Surrogate-model predictions

| crystal | functional | remark | interface separation energy [J/m^2] |
|---|---|---|---|
| Fdd2 Ag2O3(010) on P-31m PbSb2O6(11-20) | estimated r2SCAN+rVV10 | - | 1.82 |
| hexagonal MoS2(0001) with a hexagonal ScB2(10-11) overlayer | estimated r2SCAN+rVV10 | this method failed a lab check: work of separation | 0.94 |
| cubic AgBr(111) with a trigonal MgI2(0001) overlayer | estimated r2SCAN+rVV10 | - | 0.26 |
| β-YSF(0001) with a cubic CaF2(111) overlayer | estimated r2SCAN+rVV10 | - | 1.15 |
| cubic BaSnO3(100) with a hexagonal PdTe(10-10) overlayer | estimated r2SCAN+rVV10 | this method failed a lab check: work of separation | 0.54 |
| P-3m1 SrMg2Sb2(0001) on P-3m1 CaMg2Bi2(0001) | estimated r2SCAN+rVV10 | - | 1.29 |
| D88 Ti5Si3(10-10) with a cubic Laves phase YNi2(110) overlayer | estimated r2SCAN+rVV10 | - | 4.1 |
| orthorhombic Sr3GeO(100) with an orthorhombic TiSi(110) overlayer | estimated r2SCAN+rVV10 | this method failed a lab check: work of separation | 1.65 |
| hexagonal Tm(10-11) with an orthorhombic Ru5Si3(010) overlayer | estimated r2SCAN+rVV10 | - | 4.15 |
| cubic Cs2TeBr6(111) with a rhombohedral Sb(0001) overlayer | estimated r2SCAN+rVV10 | this method failed a lab check: work of separation | 0.23 |
| rhombohedral BaTiF6(11-20) with a cubic CoAl(110) overlayer | estimated r2SCAN+rVV10 | this method failed a lab check: work of separation | 0.52 |
| rock-salt GdSb(100) with a cubic YMg(100) overlayer | estimated r2SCAN+rVV10 | - | 2.42 |
| cubic Rb2PbCl6(111) with a fcc Ac(111) overlayer | estimated r2SCAN+rVV10 | this method failed a lab check: work of separation | 2.86 |
| Pm-3m TaIr3(100) on I-4 Zr3Te(100) | estimated r2SCAN+rVV10 | - | 4.52 |
| Fm-3m Co(100) on Im-3 IrSb3(110) | estimated r2SCAN+rVV10 | this method failed a lab check: work of separation | 2.78 |
| layered LiNbO2(0001) with a tetragonal CuInS2(101) overlayer | estimated r2SCAN+rVV10 | - | 0.79 |
| Pnnm PtGe2(110) on Fm-3m Cu(110) | estimated r2SCAN+rVV10 | - | 2.5 |
| rhombohedral RbNdSe2(10-11) with a trigonal Ti2O(01-11) overlayer | estimated r2SCAN+rVV10 | this method failed a lab check: work of separation | 0.93 |
| α-Pt2Si(112) with a rhombohedral NiS(11-20) overlayer | estimated r2SCAN+rVV10 | - | 1.67 |
| cubic LiCl(100) with a trigonal SrMg2N2(10-11) overlayer | estimated r2SCAN+rVV10 | - | 0.64 |
| orthorhombic BaSi2O5(100) with a tetragonal BaTe3(100) overlayer | estimated r2SCAN+rVV10 | - | 0.43 |
| trigonal CaI2(0001) with a chalcopyrite MgGeP2(100) overlayer | estimated r2SCAN+rVV10 | - | 0.16 |
| Fm-3m Rh(111) on Fm-3m CaTe(100) | estimated r2SCAN+rVV10 | this method failed a lab check: work of separation | 1.6 |
| cubic Si(100) with a hexagonal Mg(0001) overlayer | estimated r2SCAN+rVV10 | this method failed a lab check: work of separation | 1.86 |